Approximate values: calculated results with some random noise added.

With exchange and correlation described by approximate r2SCAN meta-GGA, the binding energy E_b (positive = bound) for C_O (q = +4) + Fᵢ (q = -1) ⇌ (C_O–Fᵢ) (q = +3) for C on O's site next to interstitial F in monoclinic ZrO2 (P21/c) (remark: C_O–F_i(+3) can rearrange into a lower defect; C_O–F_i can rearrange into a lower defect; the host may rearrange around C_O(+4); F_i can rearrange into a lower defect) is 2.15 eV.
With exchange and correlation described by approximate r2SCAN meta-GGA, the binding energy E_b (positive = bound) for B_Si (q = -1) + Mnᵢ (q = +2) ⇌ (B_Si–Mnᵢ) (q = +1) for the boron–manganese complex (B_Si–Mnᵢ) in c-Si is 1.0 eV.
For the binding energy E_b (positive = bound) for Ti_Hf (q = 0) + Vac_Hf (q = -4) ⇌ (Ti_Hf–Vac_Hf) (q = -4) of the titanium–vacancy complex (Ti_Hf–Vac_Hf) in monoclinic HfO₂ (remark: Ti_Hf–v_Hf(-4) may not be converged; Ti_Hf–v_Hf can rearrange into a lower defect; v_Hf(-4) may not be converged), approximate r2SCAN meta-GGA yields about 0.5 eV.
System: the fluorine–sodium complex (F_O–Na_Sr) in tetragonal SrTiO₃ (remark: sensitive to the host's soft mode; the perfect host can distort, which the reference lacks); functional: approximate HSE06 hybrid DFT; binding energy E_b (positive = bound) for E_F = E_v + E_g/2: -0.04 eV.
Modelling the yttrium–yttrium complex (Y_Al–Y_Al) in wurtzite AlN with approximate HSE06 hybrid DFT, one finds that the binding energy E_b (positive = bound) for Y_Al (q = 0) + Y_Al (q = +1) ⇌ (Y_Al–Y_Al) (q = +1) is 0.2 eV.
For the binding energy E_b (positive = bound) for Ga_Zr (q = -1) + Ti_Zr (q = -1) ⇌ (Ga_Zr–Ti_Zr) (q = -2) for the gallium–titanium complex (Ga_Zr–Ti_Zr) in monoclinic ZrO₂ (P2₁/c), the approximate PBE0 value is 0.30 eV.
In this work, the binding energy E_b (positive = bound) for Si_B (q = +1) + Si_B (q = +1) ⇌ (Si_B–Si_B) (q = +2) for the silicon–silicon complex (Si_B–Si_B) in c-BAs at the approximate r2SCAN meta-GGA level is about -0.41 eV.
We report the approximate HSE06 hybrid DFT binding energy E_b (positive = bound) for Mg_Hf (q = -2) + Sr_Hf (q = -2) ⇌ (Mg_Hf–Sr_Hf) (q = -4) for Mg on Hf's site next to Sr on Hf's site in HfO2 (Pca21) as -0.20 eV.
For a system consisting of the titanium–hydrogen complex (Ti_Hf–Hᵢ) in monoclinic HfZrO₄ (hafnium zirconium oxide) (Pc, ordered alloy), the approximate r2SCAN meta-GGA binding energy E_b (positive = bound) for Ti_Hf (q = -1) + Hᵢ (q = +1) ⇌ (Ti_Hf–Hᵢ) (q = 0) is 0.5 eV.
Approximate PBE0 binding energy E_b (positive = bound) for Sn_Hf (q = 0) + Sn_Hf (q = +1) ⇌ (Sn_Hf–Sn_Hf) (q = +1) for the tin–tin complex (Sn_Hf–Sn_Hf) in monoclinic HfO₂: -0.1 eV.
What does approximate PBE0 give for the binding energy E_b (positive = bound) for Mg_Hf (q = -2) + W_Hf (q = +2) ⇌ (Mg_Hf–W_Hf) (q = 0) of Mg on Hf's site next to W on Hf's site in monoclinic HfO2 (P21/c)? about 1.0 eV.
Here the binding energy E_b (positive = bound) for N_C (q = +1) + P_C (q = +1) ⇌ (N_C–P_C) (q = +2) for N on C's site next to P on C's site in C (Fd-3m) is given by approximate r2SCAN meta-GGA as about -0.51 eV.
Based on approximate r2SCAN meta-GGA, the binding energy E_b (positive = bound) for La_Hf (q = -1) + Si_Hf (q = 0) ⇌ (La_Hf–Si_Hf) (q = -1) for La on Hf's site next to Si on Hf's site in HfSiO4 (I41/amd) is estimated at 0.35 eV.
Within approximate r2SCAN meta-GGA, the binding energy E_b (positive = bound) for N_O (q = +1) + Vac_O (q = +2) ⇌ (N_O–Vac_O) (q = +3) for the nitrogen–vacancy complex (N_O–Vac_O) in ferroelectric orthorhombic HfO₂ (remark: a level of N_O–v_O may be missing) comes to 0.60 eV.
The short answer is that the approximate r2SCAN meta-GGA binding energy E_b (positive = bound) for Hf_Al (q = 0) + S_N (q = 0) ⇌ (Hf_Al–S_N) (q = 0) for Hf on Al's site next to S on N's site in wurtzite AlN (P63mc) is 1.04 eV.
Using approximate HSE06 hybrid DFT, we find that the binding energy E_b (positive = bound) for p-type limit, E_F = E_v for the nitrogen–nitrogen complex (N_S–N_S) in tungstenite (WS₂) (P6₃/mmc) is 0.5 eV.
Result for the aluminum–aluminum complex (Al_Ge–Al_Ge) in alpha-Ge, approximate HSE06 hybrid DFT level, binding energy E_b (positive = bound) for Al_Ge (q = -1) + Al_Ge (q = -1) + h⁺ ⇌ (Al_Ge–Al_Ge) (q = -1): -0.3 eV.
